Machine-learning estimates for known or invented materials (not calculations):

Nb$_{3}$Sb in contact with Si(111)
functional: ML-DFT (r2SCAN)
specific interfacial energy: 0.5 J/m²

Ni$_{2}$Ge in contact with AlGaSb$_{2}$(110)
functional: ML-DFT (r2SCAN)
specific interfacial energy: 0.7 J/m²

Na in contact with 4H-SiC(0001)
functional: ML-DFT (r2SCAN)
specific interfacial energy: 2.0 J/m²

Pd$_{2}$Si in contact with BAs(110)
functional: ML-DFT (r2SCAN)
specific interfacial energy: 1.5 J/m²

Ca$_{2}$In in contact with Si(001)
functional: ML-DFT (r2SCAN)
specific interfacial energy: 0.0 J/m²

Os in contact with 4H-SiC(0001)
functional: ML-DFT (r2SCAN)
specific interfacial energy: 1.9 J/m²

ScGa$_{2}$ in contact with β-Ga$_{2}$O$_{3}$(100)
functional: ML-DFT (r2SCAN)
specific interfacial energy: -1.5 J/m²

AuAl$_{2}$ in contact with InAs(110)
functional: ML-DFT (r2SCAN)
specific interfacial energy: 0.7 J/m²

Hf2Au on AlGaSb2(001)
functional: ML-DFT (r2SCAN)
specific interfacial energy: 0.6 J/m²

TaN in contact with Ge(111)
functional: ML-DFT (r2SCAN)
specific interfacial energy: -0.2 J/m²

WIr$_{3}$ in contact with CdTe(110)
functional: ML-DFT (r2SCAN)
specific interfacial energy: 1.7 J/m²

Mo$_{2}$N in contact with Si(110), with segregated Zr
functional: ML-DFT (r2SCAN)
specific interfacial energy: 0.4 J/m²

Y in contact with AlSb(001)
functional: ML-DFT (r2SCAN)
specific interfacial energy: -1.9 J/m²

Zr$_{3}$Cu$_{4}$Si$_{2}$ in contact with In$_{2}$AsP(001)
functional: ML-DFT (r2SCAN)
specific interfacial energy: 0.0 J/m²

YIr in contact with BAs(001)
functional: ML-DFT (r2SCAN)
specific interfacial energy: -0.1 J/m²

ReSi in contact with AlGaAs$_{2}$(001)
functional: ML-DFT (r2SCAN)
specific interfacial energy: 1.7 J/m²

V$_{3}$Ir in contact with c-BN(001)
functional: ML-DFT (r2SCAN)
specific interfacial energy: 3.7 J/m²

Ti$_{3}$Cu$_{4}$ in contact with AlGaN$_{2}$(0001)
functional: ML-DFT (r2SCAN)
specific interfacial energy: -0.4 J/m²

V$_{3}$B$_{2}$ in contact with GaP(001)
functional: ML-DFT (r2SCAN)
specific interfacial energy: 1.1 J/m²

PdAs$_{2}$ in contact with CdS(000$\bar{1}$)
functional: ML-DFT (r2SCAN)
specific interfacial energy: 1.0 J/m²

Ti in contact with AlGaSb$_{2}$(001)
functional: ML-DFT (r2SCAN)
specific interfacial energy: -0.1 J/m²

YTe in contact with c-BN(110)
functional: ML-DFT (r2SCAN)
specific interfacial energy: 2.8 J/m²

MoNi$_{3}$ in contact with AlGaAs$_{2}$(001)
functional: ML-DFT (r2SCAN)
specific interfacial energy: 0.9 J/m²

FeGe in contact with Si(110), with segregated Au
functional: ML-DFT (r2SCAN)
specific interfacial energy: 1.1 J/m²

Zr$_{5}$Si$_{3}$ in contact with β-Ga$_{2}$O$_{3}$(001)
functional: ML-DFT (r2SCAN)
specific interfacial energy: -2.0 J/m²

Y$_{5}$Sn$_{3}$ in contact with diamond(001)
functional: ML-DFT (r2SCAN)
specific interfacial energy: 3.6 J/m²

Ag$_{3}$Sn in contact with BeTe(110)
functional: ML-DFT (r2SCAN)
specific interfacial energy: 0.7 J/m²

AuPb$_{2}$ in contact with Ga$_{2}$AsSb(110)
functional: ML-DFT (r2SCAN)
specific interfacial energy: 0.5 J/m²

MoAl$_{5}$ in contact with β-Ga$_{2}$O$_{3}$(100)
functional: ML-DFT (r2SCAN)
specific interfacial energy: -3.1 J/m²

LaRh$_{2}$ in contact with AlGaN$_{2}$(10$\bar{1}$0)
functional: ML-DFT (r2SCAN)
specific interfacial energy: 1.0 J/m²

Mo$_{5}$Si$_{3}$ in contact with AlN(000$\bar{1}$)
functional: ML-DFT (r2SCAN)
specific interfacial energy: 2.7 J/m²